Surrogate-model predictions for possibly hypothetical materials (not first-principles results).

W (Im-3m), (110) surface; ML-r2SCAN; adsorption energy of F by r2SCAN -1.43 eV
La4TiTaFe4C10 (R3m); ML-r2SCAN; formation energy -0.22 eV per atom
Cs4Nb6MoP2O27 (Pm); ML-r2SCAN; estimated band gap 2.31 eV
Bi2SiO5 (P-1); ML-r²SCAN+U; estimated band gap 3.28 eV